Estimates, from a fitted model

ML-estimated band gap [eV]
La2NiBr8, 2.9
Na0.2Ag0.8F, 3.0
Pb0.49Sn0.51Te, 0.06
Zn4Sb2.7As0.3, 0.63
WSO6, 3.6
ordered Al0.5In0.5TlSe2, 1.6
Ba0.95Sr0.05GeP2O8, 6.2
La4Si3S6O6, 4.2